# ML estimates for possibly hypothetical materials (not simulated directly)

TlHg3P2F3 (Pbcm) / ML-r2SCAN + SOC / spin-splitting parameter α of the conduction band 0.000 eV Å
NiCsSbS₄ (I4/mcm, #140) / ML-r2SCAN + SOC / spin-splitting parameter α of the conduction band 0.000 eV Å
C₁₃H₁₃AuN₄O₄S (P-1, #2) / ML-r2SCAN + SOC / spin-splitting parameter α of the conduction band 0.000 eV Å
SnLaSbO₆ (P312, #149) / ML-r2SCAN + SOC / spin-splitting parameter α of the conduction band 0.053 eV Å